Machine-learning estimates, not calculations

BiO2(100)/WSe2(0001) interface by estimated r²SCAN+rVV10 -> work of separation 0.27 J/m2
P3121 GaPO4(0001) on R-3 NaBiO3(0001) by estimated r²SCAN+rVV10 -> work of separation 0.51 J/m2
DyH2(111)/Ni2B(211) interface by estimated r²SCAN+rVV10 -> work of separation 2.75 J/m2
Immm CsS(101) on P21/m HfS3(001) by estimated r²SCAN+rVV10 -> work of separation 0.3 J/m2